Task: estimate the ML-r²SCAN+rVV10 result for Na3WOS3Cl (space group Pca21).
Answer: m_e* 2.8 m0